Surrogate-model predictions

crystal, symmetry, case, theory, migration barrier [eV]
3C-silicon carbide, -, "As–vacancy pair moving on the Si sublattice, charge state +3", ML-predicted DFT-r2SCAN, 6.73
BeO, P63mc, "Hf migration by the interstitial mechanism, wurtzite, charge +4", estimated DFT-HSE06, 2.71